Estimated by a model fitted to DFT

estimated r²SCAN+rVV10 run on rhombohedral Pt₃Te₄ (0001)/tetragonal CuAu (001) junction finished: work of separation = 1.7 J/m²
estimated r²SCAN+rVV10 run on I-4 Zr3Te(110) on Im-3m Ta(100) finished: work of separation = 4 J/m²
estimated r²SCAN+rVV10 run on rocksaline MgMoN₂ (101̄2)/cubic AlAs (100) junction finished: work of separation = 1.8 J/m²
estimated r²SCAN+rVV10 run on R-3m Bi(0001) on P63/mmc Ti2AlN(0001) finished: work of separation = 1.7 J/m²
estimated r²SCAN+rVV10 run on Fm-3m YP(100) on R-3m Ca2PI(10-14) (remark: this method failed a lab check: work of separation) finished: work of separation = 0.6 J/m²
estimated r²SCAN+rVV10 run on α-Ti₃SiC₂ (0001)/orthorhombic YSi (001) junction finished: work of separation = 2.7 J/m²
estimated r²SCAN+rVV10 run on cubic PbS (100)/tetragonal MgF₂ (110) junction finished: work of separation = 0.4 J/m²
estimated r²SCAN+rVV10 run on P6/mmm HfB2(0001) on P-3m1 PtSe2(0001) finished: work of separation = 2.5 J/m²
estimated r²SCAN+rVV10 run on cubic NbO (100)/orthorhombic PdGe (011) junction finished: work of separation = 2.9 J/m²
estimated r²SCAN+rVV10 run on rhombohedral Ti₈C₅ (011̄5)/orthorhombic Y₄C₅ (100) junction finished: work of separation = 1.6 J/m²
estimated r²SCAN+rVV10 run on trigonal Ti₆O (101̄0)/tetragonal MoO₂ (001) junction finished: work of separation = 4.7 J/m²
estimated r²SCAN+rVV10 run on hexagonal Hf₂S (0001)/rhombohedral Ni₃S₂ (213̄1) junction finished: work of separation = 3.7 J/m²